Predictions of a model fitted to DFT for possibly hypothetical materials (not calculations).

formula  symmetry  system  method  result
SnSe (100) [Pnma]/rhombohedral CaCO3 (10-11) heterostructure  -  -  ML-r²SCAN+rVV10 with HSE06 band edges  valence-band edge of the film above that of the substrate 2.91 eV
cubic Zr3Si3C  Fd-3m  (100) surface  ML-PBEsol  γ_surf 1.83 J m⁻²
Sc4Sn2Sb4Pt19Au2  Immm  -  ML-r2SCAN  predicted band-gap energy 0.00 eV
tetragonal WMo2Ag2Ta4Hf5  P4/mmm  (103) surface  ML-r2SCAN  work function Φ 4.35 eV